{"compound": "CaSnO₂", "space_group": "Pmmn", "system": "Li_Ca defect", "method": "ML-r²SCAN with HSE06 band edges", "remark": "further charges may be stable", "transition level above valence band (0/-1) [eV]": 0.14}